Surrogate-model predictions

We ran ML-r²SCAN+rVV10 on ζ-Fe2N-type V<sub>2</sub>C(010) on a body-centered cubic V(110) substrate and found that its work of separation is 5.24 J/m². When cubic HfRu(110) on a rhombohedral RbLaO<sub>2</sub>(10-14) substrate is calculated with ML-r²SCAN+rVV10 (remark: this method failed a lab check: work of separation), the work of separation is 0.98 J/m².